Surrogate-model predictions

* α-quartz SiO2 [P3221], Si_O-Na_i pair: ML-predicted HSE06 energy gain upon Si_O(-2) + Na_i(+1) → Si_O–Na_i(-1) 3.07 eV
* bulk 2H-WSe2, complex of iron in place of one tungsten atom and an extra, interstitial copper atom: ML-HSE06 binding energy (positive if they attract) (Fe_W(0) + Cu_i(+1) → Fe_W–Cu_i(+1)) 0.16 eV
* monoclinic HfO2 [P21/c], F_O substitution paired with La substituting for Hf: surrogate HSE06 binding energy of the pair in charge state +1 0.33 eV
* β-gallium oxide, vanadium interstitial complexed with Ga-site Ca: estimated HSE06 Eb for neutral pair from neutral constituents (positive = bound) 3.88 eV
* alpha-Al2O3 [R-3c], Hf_Al-Ni_i pair: surrogate HSE06 binding energy (positive if they attract) (Hf_Al(+1) + Ni_i(+3) → Hf_Al–Ni_i(+4)) -1.41 eV
* bixbyite In2O3, nearest-neighbor pair of substitutional Zr on the In sublattice and a Sr atom occupying an In site: ML-estimated HSE06 pair binding energy at total charge 0 0.54 eV
* 4H-SiC [P63mc], nearest-neighbor pair of a Zn atom occupying a C site and Be replacing a Si atom: surrogate HSE06 charge-neutral pair binding energy 3.21 eV
* diamond-cubic Ge [Fd-3m], interstitial Li paired with an extra, interstitial O atom: surrogate HSE06 binding energy (Fermi level at the valence band's top) 0.38 eV
* CuAu-type InGaAs2, nearest-neighbor pair of a Ga vacancy and O replacing an As atom, an ordered alloy: ML-estimated HSE06 reaction energy gain for O_As(+1) + v_Ga(-1) → O_As–v_Ga(0) 1.28 eV
* zinc-blende GaAs [F-43m], silver substituting for gallium paired with substitutional boron on the gallium sublattice: ML-estimated HSE06 binding energy of the 0 complex 0.16 eV
* rutile GeO2, Ag substituting for Ge directly beside a single Zn atom replacing Ge: estimated HSE06 binding energy with the Fermi level at the conduction band's bottom -2.03 eV
* diamond, Al substituting for C next to the Ti-on-C substitution: ML-estimated HSE06 binding energy (positive if they attract) (between neutral defects) 1.54 eV
* hafnon (HfSiO4), Al_Hf-Zn_Si complex: ML-predicted HSE06 binding energy (Fermi level at the valence band's top) 0.52 eV
* wurtzite GaN, nearest-neighbor pair of substitutional Zn on the Ga sublattice and Na at a Ga site: ML-estimated HSE06 complex binding energy for total charge +1 1.07 eV
* bixbyite Y2O3, Ca_Y substitution paired with a Li atom occupying an Y site: ML-estimated HSE06 energy released by the reaction Ca_Y(-1) + Li_Y(0) → Ca_Y–Li_Y(-1) 0.6 eV
* crystalline InGaZnO4, with Ga and Zn ordered in rows, vacancy of In next to interstitial O: ML-HSE06 binding energy of the pair in charge state -3 0.7 eV
* litharge-type SnO, Na occupying one Sn site and the Co_i defect side by side: ML-predicted HSE06 binding energy evaluated at mid-gap 0.84 eV
* monoclinic ZrO2, Al atom occupying a Zr site paired with a Cd_Zr substitution: surrogate HSE06 binding energy (positive if they attract) (Fermi level at the host's own trapped hole's level) 1.01 eV
* rutile TiO2, nearest-neighbor pair of interstitial manganese and substitutional nitrogen on the oxygen sublattice: ML-estimated HSE06 reaction energy gain for N_O(-1) + Mn_i(0) → N_O–Mn_i(-1) 0.17 eV
* zinc-blende CdTe, nearest-neighbor pair of lithium replacing a cadmium atom and arsenic at a tellurium site: estimated HSE06 Fermi-level-dependent binding energy at the conduction band's bottom -0.36 eV
* cubic Sc2O3, Li atom occupying a Sc site beside B on the Sc site: ML-estimated HSE06 binding energy (positive if they attract) (B_Sc(+1) + Li_Sc(+1) → B_Sc–Li_Sc(+2)) 1.06 eV
* 2H-AlN, Zr-on-Al substitution paired with P occupying one N site at nearest-neighbour distance: ML-estimated HSE06 association energy for P_N(+3) + Zr_Al(+1) → P_N–Zr_Al(+4) -0.82 eV
* h-BN, Mg_B-Mn_i pair: surrogate HSE06 binding energy (Fermi level at the valence band's top) 1.1 eV
* rhombohedral LaAlO3, B on La's site next to interstitial H: ML-HSE06 binding energy of the pair in charge state -3 1.79 eV